Machine-learning estimates, not calculations

According to ML-estimated r²SCAN+rVV10, YB<sub>4</sub> (100) on BaSnO<sub>3</sub> (100) (remark: this method failed a lab check: work of separation) has a work of separation per unit area of 3.3 J/m².

According to ML-estimated r²SCAN+rVV10, Pm-3m YAg(100) on Cmc21 K2Se3(100) (remark: this method failed a lab check: work of separation) has a work of separation per unit area of 3.3 J/m².

According to ML-estimated r²SCAN+rVV10, C2/m Pt3Si(110) on P4/nmm PaAs2(001) has a work of separation per unit area of 2.4 J/m².

At the ML-estimated r²SCAN+rVV10 level, Cmcm ZrTe5(010) on P63mc CdS(10-10) (remark: this method failed a lab check: work of separation) shows a work of separation per unit area of 0.3 J/m².

At the ML-estimated r²SCAN+rVV10 level, Cu<sub>3</sub>Au (110) on Ti<sub>3</sub>AlN (111) shows a work of separation per unit area of 3.5 J/m².

At the ML-estimated r²SCAN+rVV10 level, NiAs (10-10) on TaB<sub>2</sub> (10-11) shows a work of separation per unit area of 1.7 J/m².

At the ML-estimated r²SCAN+rVV10 level, HoMg (100) on Fe (110) shows a work of separation per unit area of 3 J/m².

At the ML-estimated r²SCAN+rVV10 level, ScSi (010) on SrCuAs (10-10) (remark: this method failed a lab check: work of separation) shows a work of separation per unit area of 1.4 J/m².

According to ML-estimated r²SCAN+rVV10, R32 Ni3S2(10-11) on Fm-3m LiI(110) (remark: this method failed a lab check: work of separation) has a work of separation per unit area of 0.3 J/m².

According to ML-estimated r²SCAN+rVV10, CuAlTe<sub>2</sub> (110) on CaO (100) has a work of separation per unit area of 0.6 J/m².

According to ML-estimated r²SCAN+rVV10, Ni (001) bonded to CaCO<sub>3</sub> (10−14) (remark: this method failed a lab check: a work of adhesion's change between two substrates) has an interface separation energy of 0.9 J/m².

At the ML-estimated r²SCAN+rVV10 level, R-3m RbLaSe2(0001) on Pnma GaO2H(100) shows a work of separation per unit area of 0.2 J/m².

At the ML-estimated r²SCAN+rVV10 level, HfRu (111) on WS<sub>2</sub> (0001) (remark: this method failed a lab check: work of separation) shows a work of separation per unit area of 1.5 J/m².

According to ML-estimated r²SCAN+rVV10, CoB (001) on GdGaO<sub>3</sub> (110) (remark: this method failed a lab check: work of separation) has a work of separation per unit area of 2 J/m².

At the ML-estimated r²SCAN+rVV10 level, Pm-3m SrMg(111) on Fm-3m Mg2Si(111) (remark: this method failed a lab check: work of separation) shows a work of separation per unit area of 1.1 J/m².

According to ML-estimated r²SCAN+rVV10, ScSb (100) on SrZnF<sub>4</sub> (001) (remark: this method failed a lab check: work of separation) has a work of separation per unit area of 0.9 J/m².

At the ML-estimated r²SCAN+rVV10 level, Im-3m V(111) on P42/nmc HfO2(101) (remark: this method failed a lab check: work of separation) shows a work of separation per unit area of 2.4 J/m².

At the ML-estimated r²SCAN+rVV10 level, hexagonal BN (0001) on Ag<sub>5</sub>SbS<sub>4</sub> (110) shows a work of separation per unit area of 0.3 J/m².

According to ML-estimated r²SCAN+rVV10, Fm-3m Pt(111) on Cmcm ScGe2(021) has a work of separation per unit area of 3.8 J/m².

At the ML-estimated r²SCAN+rVV10 level, WTe<sub>2</sub> (001) on Ge (110) (remark: this method failed a lab check: work of separation) shows a work of separation per unit area of 0.4 J/m².

At the ML-estimated r²SCAN+rVV10 level, Im-3m Nb(110) on P42/mnm Bi2MgO6(100) (remark: this method failed a lab check: work of separation) shows a work of separation per unit area of 6.1 J/m².

According to ML-estimated r²SCAN+rVV10, HoTl (111) on TmTl (111) has a work of separation per unit area of 2.4 J/m².

At the ML-estimated r²SCAN+rVV10 level, NbRu (110) on BeO (11-20) (remark: this method failed a lab check: work of separation) shows a work of separation per unit area of 1.4 J/m².

According to ML-estimated r²SCAN+rVV10, Fd-3m LaRh2(111) on P-6m2 MoP(10-11) has a work of separation per unit area of 2.9 J/m².

At the ML-estimated r²SCAN+rVV10 level, V (100) on InP (100) (remark: this method failed a lab check: work of separation) shows a work of separation per unit area of 3.6 J/m².

At the ML-estimated r²SCAN+rVV10 level, YRh<sub>2</sub> (111) on Fe<sub>3</sub>C (110) shows a work of separation per unit area of 3.1 J/m².

At the ML-estimated r²SCAN+rVV10 level, LuIr<sub>2</sub> (100) on CaGeN<sub>2</sub> (001) (remark: this method failed a lab check: work of separation) shows a work of separation per unit area of 3.2 J/m².

At the ML-estimated r²SCAN+rVV10 level, Au (111) on Ta<sub>2</sub>Ni (211) shows a work of separation per unit area of 4.2 J/m².

At the ML-estimated r²SCAN+rVV10 level, MgAl<sub>2</sub>Se<sub>4</sub> (0001) on CaCd<sub>2</sub>As<sub>2</sub> (0001) shows a work of separation per unit area of 0.3 J/m².

At the ML-estimated r²SCAN+rVV10 level, TiN(001) on Ti-ended PbTiO3(100) (tetragonal perovskite structure) (remark: this method failed a lab check: a work of adhesion's change between two substrates) shows an interface separation energy of 1.8 J/m².

At the ML-estimated r²SCAN+rVV10 level, CuAu (101) bonded to SrO (001) (remark: this method failed a lab check: a work of adhesion's change between two substrates) shows an interface separation energy of 0.9 J/m².

At the ML-estimated r²SCAN+rVV10 level, NaAlF<sub>4</sub> (010) on YAlO<sub>3</sub> (100) shows a work of separation per unit area of 0.9 J/m².